All values below are estimates from a machine-learned model of what the named method would give, not calculations or measurements. Some random noise has been added.

Method: surrogate HSE06; property: pair binding energy (neutral charge states, negative if unbound); structure: a defect pair in Ge (Fd-3m) with an interstitial C atom next to the Mo_i defect; value: about 1.7 eV.
At the surrogate HSE06 level, the defect-defect binding energy for a pair of adjacent defects in wurtzite AlN comprising one Ag atom in an interstitial position and one vanadium atom in an interstitial position (remark: all defects neutral) is 1.4 eV.
For reference, the surrogate r2SCAN+rVV10 relaxed adhesion energy (work per area to split the interface, minimized over which surface keeps the impurity) for the Zn(0001)/TaB(111) (CrB structure) interface after the addition of 4.9 atoms of H per square nanometre (remark: this method has passed no lab check, and failed one on pairs that react) is 1.7 J/m2.
As for an extra O atom between lattice sites located at the SiGe(001)/CoSi2 boundary (remark: an idealized interface), the interfacial segregation energy with surrogate r2SCAN comes out at about -1.4 eV.
In this work, the relaxed work of separation (impurity left on the energetically preferred surface) for Tl(0001) on ruthenium diboride-type OsB2(110) with Cl at 0.58 monolayer coverage where the two meet (remark: not checked against measurements) at the surrogate r2SCAN level is about 0.3 J/m².
Modelling the Au(111)/Mo-ended MoB2(0001) (rhombohedral MoB2 structure) boundary decorated with a sheet density of 9.1e14 Ti atoms per cm² (remark: this method has passed no lab check, and failed one on pairs that react) with surrogate r2SCAN+rVV10, one finds that the work of separation is 4.37 J/m2.
For the nearest-neighbour pair of one Co atom in an interstitial position and Cr on the Ge sublattice in SiGe (F-43m) (remark: all defects neutral), the pair binding energy at the surrogate HSE06 level of theory is 1.3 eV.
The table lists the surrogate HSE06 pair binding energy (energy of the isolated neutral defects minus that of the neutral pair) for the nearest-neighbour pair of Be at a site normally held by Ga and interstitial vanadium in zinc-blende GaSb as about 1.3 eV.
Density functional theory with surrogate r2SCAN puts the interfacial segregation energy (energy at the preferred interface site, taking the semiconductor interior as zero) for the Mg_Si substitutional defect at the plane of contact between YSb and Si(001) (remark: an idealized interface) at -2.27 eV.
Applied to the first-neighbour pair formed by one Zn atom in an interstitial position and a single Cl atom replacing O in wurtzite ZnO (remark: all defects neutral), surrogate HSE06 gives the pairwise binding energy as about -0.8 eV.
Within the surrogate HSE06 approximation, the interstitial trapping energy (energy before capture minus energy after, neutral charge states throughout) for a vacancy whose nearest neighbours include two Be in silicon after capturing an extra Hf atom between lattice sites takes the value about 3.4 eV.
The neutral-pair binding energy (positive when the pair is more stable than its separate neutral parts) obtained with surrogate HSE06 for a defect pair in SiGe with the Fe-on-Ge substitution next to a single Br atom replacing Si is 1.9 eV.
With the surrogate HSE06 functional, the trapping energy (energy released when the neutral cluster binds one more neutral interstitial) for an extra Mn atom between lattice sites held at a single Be3V defect in silicon works out to 2.09 eV.
For the separation energy per unit area (after relaxation, impurity kept on the side that minimizes the energy) of an interface holding 0.42 ML of Mn between Cr(110) and VSi-ended V3Si(001) (A15 structure) (remark: this method has passed no lab check, and failed one on pairs that react), surrogate r2SCAN+rVV10 yields 4.85 J/m2.
The surrogate HSE06 number for the pairwise binding energy of Si2N2O containing substitutional Sc on the Si site and an empty N lattice site as nearest neighbours (remark: all defects neutral) is about 3.29 eV.
The short answer is that the surrogate HSE06 defect-defect binding energy for the 1NN complex of an extra Zn atom between lattice sites with Nb at an interstitial site in hafnon, HfSiO4 (remark: all defects neutral) is -0.22 eV.
The defect-pair binding energy (all species neutral, positive for attraction) obtained with surrogate HSE06 for the nearest-neighbour pair of substitutional Ag on the Al site and interstitial Fe in wurtzite AlN is 5.1 eV.
